Predictions of a model fitted to DFT.

Calculations on tetragonal Ag24SrHg7Br40 [I-4m2] with ML-HSEsol yield a predicted E_gap with SO coupling of 1.86 eV.
Calculations on rhombohedral RbLaSeS [R3m] with ML-HSE06 yield a predicted E_gap with SO coupling of 3.07 eV.